Values estimated by a neural network for possibly hypothetical materials (not simulated directly):

| Formula | Method | Remark | Schottky barrier height for electrons [eV] |
|---|---|---|---|
| Fm-3m LaSe(100) on Pnma ScAlO3(100) | ML-r²SCAN+rVV10 with HSE06 band edges | this method failed a lab check | 1.60 |
| Sc2S3(001) with an YPt2(110) overlayer | ML-r²SCAN+rVV10 with HSE06 band edges | this method failed a lab check | 0.24 |
| KO(111) with a TaO2(100) overlayer | ML-r²SCAN+rVV10 with HSE06 band edges | this method failed a lab check | 3.44 |
| P63/mmc Be(0001) on R-3c TeO3(0001) | ML-r²SCAN+rVV10 with HSE06 band edges | this method failed a lab check | -0.23 |
| Pnma PdSi(011) on P21 Te2O5(001) | ML-r²SCAN+rVV10 with HSE06 band edges | this method failed a lab check | 0.50 |
| AlSb(110) with a Cr2AlC(0001) overlayer | ML-r²SCAN+rVV10 with HSE06 band edges | this method failed a lab check | 0.80 |
| CdZnTe2(100) [zincblende (110)] with an Al(111) overlayer | ML-r²SCAN+rVV10 with HSE06 band edges | this method failed a lab check | 0.66 |
| CaS(100) with an YGe(010) overlayer | ML-r²SCAN+rVV10 with HSE06 band edges | this method failed a lab check | 0.36 |
| BaO(100) with a Sr(10-10) overlayer | ML-r²SCAN+rVV10 with HSE06 band edges | this method failed a lab check | 0.01 |
| I4/mmm WSi2(001) on R-3m KLaTe2(10-14) | ML-r²SCAN+rVV10 with HSE06 band edges | this method failed a lab check | 0.82 |
| Ag3AsSe3(11-20) with a HfTe2(0001) overlayer | ML-r²SCAN+rVV10 with HSE06 band edges | this method failed a lab check | 1.34 |
| BaTe(100) with an Ag(110) overlayer | ML-r²SCAN+rVV10 with HSE06 band edges | this method failed a lab check | 0.47 |
| LiO(0001) with an Y2C(0001) overlayer | ML-r²SCAN+rVV10 with HSE06 band edges | this method failed a lab check | 2.34 |
| AgScSe2(0001) with a PtSb(10-10) overlayer | ML-r²SCAN+rVV10 with HSE06 band edges | this method failed a lab check | 1.23 |
| Fm-3m LuS(100) on I-42d AgAlSe2(101) | ML-r²SCAN+rVV10 with HSE06 band edges | this method failed a lab check | 0.45 |
| Cmcm ZrSi2(010) on Fm-3m PbS(100) | ML-r²SCAN+rVV10 with HSE06 band edges | this method failed a lab check | -0.17 |
| InF3(01-12) with a HfSi2(010) overlayer, coincidence cell 3 | ML-r²SCAN+rVV10 with HSE06 band edges | this method failed a lab check | 0.30 |
| Pnnm Pd2B(101) on Pnma YAlO3(100) | ML-r²SCAN+rVV10 with HSE06 band edges | this method failed a lab check | 3.60 |
| SrCaGe(100) with a NiMnSb(110) overlayer | ML-r²SCAN+rVV10 with HSE06 band edges | this method failed a lab check | 0.54 |
| tetragonal ZrO2(101) with a CuTe(001) overlayer | ML-r²SCAN+rVV10 with HSE06 band edges | this method failed a lab check | 2.52 |
| P213 RhSi(111) on Pm-3m K3AuO(110) | ML-r²SCAN+rVV10 with HSE06 band edges | this method failed a lab check | 0.27 |
| P6422 TaSi2(10-10) on I41/amd HfSiO4(101) | ML-r²SCAN+rVV10 with HSE06 band edges | this method failed a lab check | 2.83 |
| Na2Te(110) with a NbGa3(101) overlayer, coincidence cell 2 | ML-r²SCAN+rVV10 with HSE06 band edges | this method failed a lab check | 0.69 |
| BaS3(001) with a HfC(100) overlayer | ML-r²SCAN+rVV10 with HSE06 band edges | this method failed a lab check | 0.69 |